Machine-learning estimates, not calculations

Q: What does estimated HSE06 give for germanium substituting for zirconium paired with silicon on the zirconium site in Hf0.5Zr0.5O2 in hafnia's polar orthorhombic form, with Hf and Zr in alternate (001) planes (remark: shallow levels aren't counted)?
A: The (+1/0) level measured from the valence band maximum is 0.97 eV.

Q: What does ML-predicted HSE06 give for substitutional C on the Y site with the As_O substitutional defect as its nearest neighbour in bixbyite Y2O3 (remark: shallow levels aren't counted)?
A: The ε(+4/+2) above the valence band maximum is 1.93 eV.

Q: What does estimated HSE06 give for a single Sn atom replacing Ga as a nearest neighbour of F at an interstitial site in wurtzite GaN (remark: shallow levels aren't counted)?
A: The ε(+2/0) above the valence band maximum is 0.12 eV.

Task: estimate the ML-HSE06 result for a complex of S at a site normally held by O and substitutional La on the Sc site at nearest-neighbour separation in cubic Sc2O3 [Ia-3] (remark: shallow levels aren't counted).
Answer: energy of the 0/-1 transition above the valence band top 5.5 eV

Task: estimate the ML-predicted HSE06 result for Re on Mo's site next to W on Mo's site in bulk 2H-MoS2 (remark: shallow levels aren't counted).
Answer: transition level for +1/0 relative to the VBM 0.98 eV

Task: estimate the ML-predicted HSE06 result for the N_Si substitutional defect and the H_i defect side by side in β-Si3N4 (remark: shallow levels aren't counted).
Answer: transition level above valence band (0/-1) 2.81 eV

Q: What does ML-predicted HSE06 give for the F_O-Sc_Si complex in alpha-quartz SiO2 (remark: shallow levels aren't counted)?
A: The position of the 0/-2 level above the VBM is 6.56 eV.

Q: What does surrogate HSE06 give for substitutional Si on the O site immediately neighbouring Cu on the Si sublattice in sinoite (Si2N2O) (remark: shallow levels aren't counted)?
A: The position of the +1/0 level above the VBM is 2.16 eV.

Q: What does estimated HSE06 give for the F_N-Ga_B complex in bulk hexagonal BN (remark: shallow levels aren't counted)?
A: The thermodynamic 0/-1 level above the valence band is 4.64 eV.

Q: What does ML-predicted HSE06 give for a La atom occupying a Ge site next to an extra, interstitial Cl atom in hexagonal GeO2 (remark: shallow levels aren't counted)?
A: The +3/+2 level relative to the VBM is 0.11 eV.

Q: What does surrogate HSE06 give for the first-neighbour pair formed by Ca on the Al sublattice and the Nb-on-Al substitution in wurtzite AlN (remark: shallow levels aren't counted)?
A: The ε(0/-1) above the valence band maximum is 4.41 eV.

Q: What does ML-predicted hybrid DFT (HSE06) give for hafnium-site magnesium paired with a vanadium interstitial in polar orthorhombic HfO2 [Pca21] (remark: shallow levels aren't counted)?
A: The E(-/2-) - E_VBM is 4.75 eV.